Estimates, from a fitted model

Columns: ML-estimated thermal conductivity [W/mK]; ML-estimated highest phonon frequency [cm⁻¹]; ML-estimated shear modulus [GPa]; ML-estimated melting point T_m [K]
PbPdGd (P$\bar{6}$2m): 7.7 169 38 1487
CoDyAsO: 6.8 494 56 1805
Ba3SrS4 (Cmmm): 2.98 221 27 2160
BiAgCr$_{2}$MgO$_{6}$: 1.64 679 66 1617
La$_{5}$KO$_{2}$F$_{10}$: 2.55 483 37 1711
Pt$_{2}$Mn$_{9}$N$_{4}$: 10.7 567 90 1597
Li0.61Ag0.39InSe2: 1.14 320 15 1120
La$_{2}$Er$_{2}$Ca$_{2}$Sb$_{2}$O$_{13}$: 1.79 734 74 2232
Al$_{1.5}$Fe$_{0.5}$O$_{3}$: 9.5 822 120 1934
Mg9AlN7: 7.0 720 78 1901
Hf$_{0.8019}$P$_{0.0081}$Te$_{2}$: 5.2 202 21 1551
MgAs: 2.34 302 31 1315
O0.99S0.01: 2.27 1740 4.5 177
Si2AgSbSe3S4: 0.74 532 13 853
Sr$_{3}$Si$_{5}$: 7.9 430 34 1460
TaLiOBr$_{4}$: 0.68 684 11 658
CuHoP$_{2}$: 24.0 328 51 1465
Ca$_{2.94}$Fe$_{0.06}$Al$_{2}$H$_{0.28}$Si$_{3}$O$_{12}$: 6.0 1112 110 1908
Cu(AgO)2: 2.20 569 17 1105
Cd$_{0.85}$Be$_{0.15}$Te: 1.65 397 16 1216
In$_{4}$Zn$_{2}$Ge$_{2}$Sb$_{3}$As$_{5}$: 3.56 253 29 923
NdNa$_{2}$Cs$_{4}$I$_{9}$: 0.343 149 5.8 852
WMn$_{2}$O$_{6}$: 4.85 873 78 1806
BiNi$_{3}$Cr: 5.8 289 49 1242